Surrogate-model predictions

Q: What does ML-predicted r2SCAN+rVV10 give for cubic V3Si(110) on top of rhombohedral AgScO2(01-12) (remark: this method failed a lab check: work of separation)?
A: The work of interfacial separation is 3.01 J/m2.

Q: What does ML-predicted r2SCAN+rVV10 give for L12 NbRh3(100) on top of cubic MgAu(111)?
A: The work of interfacial separation is 3.2 J/m2.

Q: What does ML-predicted r2SCAN+rVV10 give for L12 HfIr3(111) on top of trigonal SrMg2As2(0001) (remark: this method failed a lab check: work of separation)?
A: The work of interfacial separation is 2.08 J/m2.

Q: What does ML-predicted r2SCAN+rVV10 give for hexagonal La(0001) on top of 1T-PtTe2(0001)?
A: The work of interfacial separation is 1.92 J/m2.